Ga2 Mg2 N4 Sr1 in Cm, #8 was studied in ML-HSE06 with spin-orbit coupling where it matters, over all directions, where its average electron effective mass equals 0.251 m₀. a crystalline V3Pb electrode on amorphous HfSiO4, with 4.5 interfacial O atoms per nm² was studied in ML-DFT (r2SCAN) (remark: a learned potential made the glass), where its work of separation W_sep without relaxation equals 1.30 J/m². Au in Ta at 600 K was studied in ML-DFT (r2SCAN), where its grain boundary segregation free energy equals -0.55 eV. monolayer SnSe on Cd(0001) was studied in ML-r2SCAN+rVV10 with HSE06 band edges (remark: this method failed a lab check), where its n-type Schottky barrier height equals 0.56 eV. Hf4 Ni1 Pd6 Rh2 Si9 in P3m1, #156 was studied in ML-DFT (r2SCAN), where its ΔHf equals -0.76 eV per atom. Within ML-r2SCAN+rVV10, amorphous W19Zr8Si73 (at.%, ρ = 2.097 g/cm³) (remark: a learned potential made the glass) is found to have a formation energy E_f of 0.20 eV per atom. amorphous (Al2O3)0.433(SiO2)0.425(Y2O3)0.142 was studied in ML-DFT (r2SCAN) (remark: a learned potential made the glass), where its DC dielectric constant equals 8.7. Within ML-HSE06+SOC, the SiGe (Ge fraction 0.75)/GeSn (Sn fraction 0.125) heterojunction on ZnS0.25Te0.75(110) (remark: this method failed a lab check) is found to have a conduction band discontinuity ΔEc (positive if higher in Ge0.875Sn0.125) of -0.07 eV.